Estimated by a model fitted to DFT

According to surrogate HSE06, the B_C-Ni_i complex in beta-SiC (remark: shallow levels aren't counted) has a transition level for +1/0 relative to the VBM of 0.97 eV.